Surrogate-model predictions

With ML-estimated HSE06, we obtain for vanadium interstitial migration in garnet Y3Al5O12 in No. 230 (doubly positive) a migration barrier of 1.21 eV. Calculations on Mn migration by the vacancy mechanism in In2O3 in Ia-3 (bixbyite, on In's site, paired with a vacancy of In, charge -4) with estimated HSE06 yield a migration barrier of 1.9 eV. Calculations on gold interstitial migration in tetragonal ZrO2 in No. 137 (doubly positive) with ML-estimated r2SCAN yield a migration barrier of 1.91 eV. Calculations on sulfur interstitial migration in zinc-blende GaSb in No. 216 (net charge 0) with surrogate r2SCAN yield a migration barrier of 0.75 eV. With ML-estimated r2SCAN, we obtain for carbon interstitial migration in zinc-blende CdTe in No. 216 (net charge 0) a migration barrier of 0.66 eV. With estimated HSE06, we obtain for chromium interstitial migration in diamond-cubic C in No. 227 (net charge 0) a migration barrier of 2.57 eV. With ML-predicted r2SCAN, we obtain for gallium interstitial migration in rhombohedral LiTaO3 in No. 161 (singly positive) a migration barrier of 1.13 eV. Calculations on Hf migration by the vacancy mechanism in YOF in R-3m (rhombohedral, on Y's site, paired with a vacancy of Y, charge -2) with surrogate r2SCAN yield a migration barrier of 3.19 eV. With estimated HSE06, we obtain for sodium interstitial migration in rock-salt MgO in No. 225 (singly positive) a migration barrier of 1.1 eV. Calculations on vacancy-mediated bismuth diffusion on the silicon sublattice in 3C-SiC in No. 216 (singly positive) with ML-r2SCAN yield a migration barrier of 6.42 eV. With ML-estimated r2SCAN, we obtain for O migration by the interstitial mechanism in InP in F-43m (zinc-blende, charge -2) a migration barrier of 1.79 eV. With ML-r2SCAN, we obtain for vacancy-mediated platinum diffusion on the nickel sublattice in fcc Ni in No. 225 a migration barrier of 1.42 eV. With ML-r2SCAN, we obtain for vacancy-mediated manganese diffusion on the titanium sublattice in anatase TiO2 in No. 141 (singly negative) a migration barrier of 2.44 eV. Calculations on tantalum interstitial migration in zinc-blende ZnTe in No. 216 (doubly positive) with estimated HSE06 yield a migration barrier of 1.6 eV. Calculations on gold interstitial migration in β-Si3N4 in No. 176 (net charge 0) with ML-predicted HSE06 yield a migration barrier of 0.25 eV. Calculations on arsenic interstitial migration in tetragonal SrTiO3 in No. 140 (singly negative) with estimated HSE06 yield a migration barrier of 1.11 eV. Calculations on Ru migration by the interstitial mechanism in HfO2 in Pca21 (polar orthorhombic, charge +3) with estimated r2SCAN yield a migration barrier of 3.19 eV. With ML-predicted r2SCAN, we obtain for C migration by the vacancy mechanism in GaP in F-43m (zinc-blende, on P's site, paired with a vacancy of P, charge -2) a migration barrier of 2.71 eV. With surrogate r2SCAN, we obtain for Te migration by the vacancy mechanism in NiSi in Pnma (orthorhombic, on Si's site, paired with a vacancy of Si) a migration barrier of 1.79 eV. Calculations on chromium interstitial migration in wurtzite BeO in No. 186 (doubly positive) with ML-predicted r2SCAN yield a migration barrier of 1.64 eV. With ML-HSE06, we obtain for chromium interstitial migration in rutile SnO2 in No. 136 (doubly positive) a migration barrier of 0.86 eV. With ML-estimated r2SCAN, we obtain for vacancy-mediated phosphorus diffusion on the oxygen sublattice in α-quartz SiO2 in No. 154 (singly positive) a migration barrier of 3.92 eV. Calculations on strontium interstitial migration in wurtzite ZnO in No. 186 (doubly positive) with ML-HSE06 yield a migration barrier of 0.72 eV. With surrogate r2SCAN, we obtain for vacancy-mediated nitrogen diffusion on the sulfur sublattice in zinc-blende ZnS in No. 216 (singly positive) a migration barrier of 1.92 eV.